Estimates, from a fitted model

We take the ML-estimated hardness of BaCaGe to be 192 HV.
Does anyone have the ML-estimated hardness of Y2FeS4 [Fd-3m] handy?
It's 1.9 GPa.